Machine-learning estimates for materials that may not exist (not simulated directly)

Within ML-r²SCAN, La4Si8Ir7Rh [I4/mmm] is found to have a stiffness matrix element C11 of 296 GPa. InGaTe [R-3m, #166] was studied in ML-r2SCAN+rVV10, where its stiffness matrix element C11 equals 58 GPa. Ca5Ir4Ge [P4/mmm, #123] was studied in ML-r²SCAN, where its stiffness matrix element C11 equals 121 GPa. BiGaO2(CO3) [P212121, #19] was studied in ML-r2SCAN+rVV10, where its stiffness matrix element C11 equals 126 GPa. Within ML-r²SCAN, Ta3Mo4 [I4/mmm] is found to have a stiffness matrix element C11 of 433 GPa. Nb9Sb10Ru15I5 [C2, #5] was studied in ML-r²SCAN, where its stiffness matrix element C11 equals 161 GPa. Ca3La3Au4 [Amm2, #38] was studied in ML-r²SCAN, where its stiffness matrix element C11 equals 64 GPa. Co2H7C11Br3O7 [C2/c, #15] was studied in ML-r2SCAN+rVV10, where its stiffness matrix element C11 equals 38 GPa. NaNdP4O12 [C2/c, #15] was studied in ML-r²SCAN, where its stiffness matrix element C11 equals 100 GPa. Sr3MnMo2O9 [R-3] was studied in ML-r2SCAN+U, where its stiffness matrix element C11 equals 244 GPa. Lu3CoWO6S3 [P63/m, #176] was studied in ML-r²SCAN, where its stiffness matrix element C11 equals 210 GPa. Within ML-r²SCAN, Y4Sn4RhAu7 [P63mc, #186] is found to have a stiffness matrix element C11 of 150 GPa.